| compound | symmetry | system | functional | remark | result |
|---|---|---|---|---|---|
| NaDySe2 | R-3m, #166 | Y substitutional on Dy (Y_Dy), in the growth limit that most favours this defect | ML-r2SCAN+rVV10 with HSE06 band edges | further charges may be stable | formation energy ΔEf with the Fermi level at the center of the bandgap -0.11 eV |
| amorphous In76Ga18W6 oxide | - | - | ML-r2SCAN+rVV10 | a learned potential made the glass | material density 6.69 g/cm³ |
| Sr3Si2Pt9Au | P-6m2, #187 | - | ML-r2SCAN meta-GGA | - | shear modulus of elasticity 53 GPa |
| amorphous Ni48N41Mg11 | - | - | ML-r2SCAN meta-GGA | a learned potential made the glass | material density 5.36 g/cm³ |
| NiAs on AlGaN2(000-1) | - | - | ML-r2SCAN meta-GGA | - | interface energy 1.95 J/m^2 |
| Zr deposited on diamond(001) | - | - | ML-r2SCAN with HSE06 band edges | this method failed a lab check | electron injection barrier 3.92 eV |
| Ba35ZnO36 | P1, #1 | (101) facet, from the bulk band edges | ML-r2SCAN meta-GGA | - | ionization energy 3.08 eV |
| two-layer ZrCl2 | - | - | ML-r2SCAN+rVV10 | this method failed a lab check | work of adhesion (Wad) 0.251 J/m^2 |